Machine-learned estimates follow: all values approximate what the named method would give, and none is a calculation or measurement. Some random noise has been added.

The ML-HSE06 binding energy for a defect pair in GaN with interstitial Hf next to one N atom in an interstitial position (remark: all defects neutral) is about 3.53 eV.
Question: For SrTiO3 with Mo occupying one Sr site sitting right next to Bi on the O sublattice (remark: all defects neutral), what is the defect-defect binding energy in ML-HSE06? Answer: 5.21 eV.
The value we adopt for the ML-r2SCAN segregation energy (negative when the best interface site is more stable than a site inside the semiconductor) of one F atom in an interstitial position at the interface of Si(001) with an overlayer of PtGe (MnP type) (remark: an idealized interface) is -1.1 eV.
ML-r2SCAN interfacial dopant segregation energy for the In-on-Ge substitution where Gd3Si5 (AlB2 type with ordered vacancies) meets Ge(111) (remark: an idealized interface): -0.88 eV.
